Properties predicted by machine learning for known or invented materials

With ML-HSE06 with spin–orbit coupling, we obtain for the Ge/Si₀.₉₆₈₇₅Ge₀.₀₃₁₂₅ interface grown on Si₀.₈₇₅Sn₀.₁₂₅(110) (remark: this method failed a lab check) a hole barrier from the first layer into the second of 0.75 eV. Calculations on the In₀.₂₅Ga₀.₇₅Sb/GaSb interface grown on InP(110) with ML-HSE06 with spin–orbit coupling (remark: this method failed a lab check) yield a hole barrier from the first layer into the second of 0.12 eV. With ML-HSE06 with spin–orbit coupling, we obtain for the In₀.₇₅Al₀.₀₆₂₅Ga₀.₁₈₇₅P/Al₀.₈₇₅Ga₀.₁₂₅As₀.₈₇₅P₀.₁₂₅ interface grown on GaP(001) (remark: this method failed a lab check) a hole barrier from the first layer into the second of 0.12 eV. With ML-HSE06 with spin–orbit coupling, we obtain for the GaN/In₀.₂₅Al₀.₆₂₅Ga₀.₁₂₅N interface grown on AlN(0001) (remark: this method failed a lab check) a hole barrier from the first layer into the second of 0.10 eV. With ML-HSE06 with spin–orbit coupling, we obtain for InAs0.75Sb0.25/Al0.5Ga0.5Sb on GaSb(110) (remark: this method failed a lab check) a hole barrier from the first layer into the second of -0.11 eV. With ML-HSE06 with spin–orbit coupling, we obtain for the In₀.₅Al₀.₁₈₇₅Ga₀.₃₁₂₅As/In₀.₅Al₀.₃₇₅Ga₀.₁₂₅As interface grown on InAs(001) (remark: this method failed a lab check) a hole barrier from the first layer into the second of 0.10 eV. With ML-HSE06 with spin–orbit coupling, we obtain for the InAs/In₀.₃₇₅Al₀.₆₂₅As₀.₂₅Sb₀.₇₅ interface grown on In₀.₇₅Al₀.₂₅As(001) (remark: this method failed a lab check) a hole barrier from the first layer into the second of -0.37 eV. With ML-HSE06 with spin–orbit coupling, we obtain for the In₀.₇₅Al₀.₁₈₇₅Ga₀.₀₆₂₅As/AlAs interface grown on In₀.₈₇₅Al₀.₁₂₅As(001) (remark: this method failed a lab check) a hole barrier from the first layer into the second of 0.16 eV. Calculations on the Al₀.₃₁₂₅Ga₀.₆₈₇₅As₀.₄₃₇₅P₀.₅₆₂₅/GaAs₀.₇₅P₀.₂₅ interface grown on InAs(110) with ML-HSE06 with spin–orbit coupling (remark: this method failed a lab check) yield a hole barrier from the first layer into the second of -0.21 eV. With ML-HSE06 with spin–orbit coupling, we obtain for the In₀.₀₆₂₅Al₀.₉₃₇₅As/In₀.₆₈₇₅Al₀.₃₁₂₅P interface grown on GaAs(001) (remark: this method failed a lab check) a hole barrier from the first layer into the second of 0.10 eV. With ML-HSE06 with spin–orbit coupling, we obtain for the InAs₀.₉₃₇₅P₀.₀₆₂₅/GaAs₀.₇₅Sb₀.₂₅ interface grown on GaAs(001) (remark: this method failed a lab check) a hole barrier from the first layer into the second of -0.05 eV. Calculations on Zn0.75Cd0.25Se0.6875Te0.3125/In0.75Al0.25P on GaAs(001) with ML-HSE06 with spin–orbit coupling (remark: this method failed a lab check) yield a hole barrier from the first layer into the second of 0.28 eV.